Properties predicted by machine learning for real and hypothetical materials (not simulated directly):

When Nb₄Ga₃Cu₄Hg₃PAu in I4̄, #82 is calculated with ML-r2SCAN, the interband ε_2 at 0.75 eV is 32.0.
When La₃Pd₂NiGa₂Al in Amm2, #38 is calculated with ML-r2SCAN, the interband ε_2 at 0.75 eV is 42.7.
When AlPd4Pt3 in Immm is calculated with ML-r2SCAN, the interband ε_2 at 0.75 eV is 81.
When CaAl₄Zn₂ in I4/mmm, #139 is calculated with ML-r2SCAN, the interband ε_2 at 0.75 eV is 59.
When Ba₂Ca₅Ga₅Ge₆Pt₃ in Cmm2, #35 is calculated with ML-r2SCAN, the interband ε_2 at 0.75 eV is 22.4.
When Ba₇LaPt₇N₈ in Ibam, #72 is calculated with ML-r2SCAN, the interband ε_2 at 0.75 eV is 10.9.
We ran ML-r2SCAN on Zr₂CoIrPtO in P4/n, #85 and found that its interband ε_2 at 0.75 eV is 32.9.
When Ag₁₂ZnGa₃ in P4/mmm, #123 is calculated with ML-r2SCAN, the interband ε_2 at 0.75 eV is 39.0.
When Y₂MgCu₂ in Cmmm, #65 is calculated with ML-r2SCAN, the interband ε_2 at 0.75 eV is 47.1.
We ran ML-r2SCAN on Ca₉Zn₃Ga₁₂CuNi₁₂ in P4/mmm, #123 and found that its interband ε_2 at 0.75 eV is 42.8.
When Mg₄Fe₅Si₂₄Ni₁₅ in Cmmm, #65 is calculated with ML-r2SCAN, the interband ε_2 at 0.75 eV is 30.7.
When Y5Ga4Al in P4/mmm is calculated with ML-r2SCAN, the interband ε_2 at 0.75 eV is 10.4.
We ran ML-r2SCAN on Sr₇AlZn₆Ga₁₈Ir in I4̄m2, #119 and found that its interband ε_2 at 0.75 eV is 45.8.
We ran ML-r2SCAN on Ti₂CoB₂ in Cmmm, #65 and found that its interband ε_2 at 0.75 eV is 26.9.
When La3Sr2Zn9 in I-43m is calculated with ML-r2SCAN, the interband ε_2 at 0.75 eV is 58.
When Sc₂Si₃Pt in Fmmm, #69 is calculated with ML-r2SCAN, the interband ε_2 at 0.75 eV is 24.8.